Surrogate-model predictions

surrogate HSE06 gives a single Y atom replacing Hf next to N at an interstitial site in monoclinic HfO2 [P21/c] (remark: shallow levels aren't counted) an energy of the -1/-2 transition above the valence band top of 2.86 eV.

estimated HSE06 predicts that interstitial O and the Zn-on-Zr substitution side by side in monoclinic ZrO2 (remark: shallow levels aren't counted) has a thermodynamic charge transition level (+2/+1) from the valence band of 0.84 eV.

surrogate HSE06 gives the Al_Si-Sn_C complex in 4H-SiC (remark: shallow levels aren't counted) a position of the 0/-1 level above the VBM of 1.62 eV.

ML-estimated HSE06 predicts that substitutional Ge on the Al sublattice next to a K_i interstitial in α-Al2O3 [R-3c] has a binding energy with pair and constituents neutral of 3.67 eV.

ML-predicted HSE06 gives a nearest-neighbor pair of a Si atom at an interstitial site and a Co_i interstitial in silicon a neutral-state association energy of 1.56 eV.

surrogate HSE06 predicts that the nearest-neighbour configuration of a single Cl atom replacing S and substitutional Zr on the Mo site in 2H-MoS2 [P63/mmc] has a binding energy (positive if they attract) (Fermi level at the valence band's top) of 1.27 eV.

surrogate HSE06 gives Ga on Zn's site next to Sn on Zn's site in zinc-blende ZnSe [F-43m] (remark: shallow levels aren't counted) a (+3/+1) level measured from the valence band maximum of 1.23 eV.

ML-estimated HSE06 gives the B_In-O_i complex in zinc-blende InP a binding energy evaluated at the valence band's top of 0.45 eV.

ML-predicted HSE06 gives Hf at a Ga site paired with an extra, interstitial Co atom in crystalline InGaZnO4, with Ga and Zn ordered in rows a binding energy for Hf_Ga(+1) + Co_i(+1) → Hf_Ga–Co_i(+2) of -0.25 eV.

ML-predicted HSE06 predicts that the Sn_Ga-Fe_i complex in beta-Ga2O3 [C2/m] has a pair binding energy for a Fermi level at the conduction band's bottom of 0.01 eV.

surrogate HSE06 predicts that the F_O-Li_Ti pair in anatase TiO2 [I41/amd] has a stabilization energy of the pair in F_O(+1) + Li_Ti(-1) → F_O–Li_Ti(0) of 0.6 eV.

estimated HSE06 predicts that the nearest-neighbour pair of F at an interstitial site and As occupying one C site in C [Fd-3m] has a binding energy in the neutral charge state of 5.98 eV.

estimated HSE06 gives one Nb atom in place of a host Ga atom with Ca on the Ga sublattice as its nearest neighbour in wurtzite GaN a fixed-charge binding energy (q = 0) of 0.72 eV.

surrogate HSE06 predicts that antimony on the gallium site next to interstitial nickel in In0.5Ga0.5As, with In and Ga in alternate (001) planes (the real alloy is mostly random) has a fixed-charge binding energy (q = +2) of 0.03 eV.

estimated HSE06 predicts that the Cd_Hf-W_Hf complex in HfZrO4 [Pc] (an ordered alloy) has a pair binding energy at total charge +1 of 0.65 eV.

ML-predicted HSE06 predicts that one C atom in an interstitial position with an extra Ni atom between lattice sites as its nearest neighbour in wurtzite AlN (remark: shallow levels aren't counted) has a transition level for +2/+1 relative to the VBM of 1.65 eV.

ML-estimated HSE06 gives a complex of a missing Mg atom and a vacant Mg site in rock-salt MgO (remark: shallow levels aren't counted) a +1/0 ionization level above the VBM of 0.08 eV.

ML-estimated HSE06 gives Zn replacing a Si atom beside a C atom occupying a Si site in alpha-quartz SiO2 [P3221] (remark: shallow levels aren't counted) a ε(-1/-2) above the valence band maximum of 3.2 eV.

ML-HSE06 predicts that C at an O site next to a Be interstitial in hexagonal La2O3 has a binding energy (positive if they attract) (Fermi level at mid-gap) of -0.24 eV.

ML-HSE06 predicts that the F_N-Cl_i pair in Si2N2O [Cmc21] has a binding energy (attraction positive) for F_N(0) + Cl_i(-1) → F_N–Cl_i(-1) of 2.03 eV.

ML-predicted HSE06 gives the nearest-neighbour configuration of the Fe interstitial and Mn on the Si sublattice in β-Si3N4 [P63/m] an energy lowering upon pairing, Mn_Si(-2) + Fe_i(0) → Mn_Si–Fe_i(-2) of 0.81 eV.

ML-predicted HSE06 gives the Fe_B-N_i pair in bulk hexagonal BN (remark: shallow levels aren't counted) a transition level above valence band (0/-1) of 2.77 eV.

surrogate HSE06 gives the Be_O-Si_Be complex in wurtzite BeO [P63mc] (remark: shallow levels aren't counted) a 0/-2 level relative to the VBM of 7.14 eV.

surrogate HSE06 predicts that Re at a site normally held by Ca adjacent to one H atom in an interstitial position in fluorite CaF2 (remark: shallow levels aren't counted) has a thermodynamic -1/-2 level above the valence band of 8.74 eV.

surrogate r2SCAN predicts that Zr migration by the vacancy mechanism in ZnS [F-43m] (zinc-blende, on Zn's site, paired with a vacancy of Zn, charge -2) has a diffusion barrier of 1.62 eV.

surrogate HSE06 gives a complex of zinc substituting for yttrium and zirconium substituting for yttrium in C-type Y2O3 a binding energy (positive if they attract) (Fermi level at the conduction band's bottom) of 0.12 eV.

surrogate HSE06 gives Ta(i) [+5] in ZrSiO4 [I41/amd] (zircon-type) a migration energy of 1.11 eV.

ML-estimated r2SCAN gives the +6 state of Mo_i in In2O3 (bixbyite) a migration barrier of 1.72 eV.

ML-estimated HSE06 gives a nearest-neighbor pair of a P_O substitution and Al replacing a Ge atom in rutile GeO2 a binding energy for E_F pinned at the conduction band's bottom of -0.73 eV.